Surrogate-model predictions

Task: estimate the ML-predicted r2SCAN+rVV10 result for the cubic VTc(111)/cubic K(111) interface.
Answer: work of separation 1.27 J m-2

Q: What does ML-predicted r2SCAN+rVV10 give for the cubic LiZnP(110)/tetragonal Bi2MgO6(110) interface?
A: The work of separation is 3.38 J m-2.